Estimates, from a fitted model

ML-estimated formation energy [eV per atom]:
K2PdBr6 -1.1
Sc-Nb compound Sc₃Nb₇ -0.02
La-In compound LaIn₁₃ -0.17
Zn₃HgS₄ (zinc mercury sulfide) -0.8
Tb-Ba compound Tb₂Ba₃ -0.01
orthorhombic Al1 I1 O1 [Pmmn, no. 59] -2.2
Hf2N -1.4
Mn3 O18 S3 Sc4 -2.6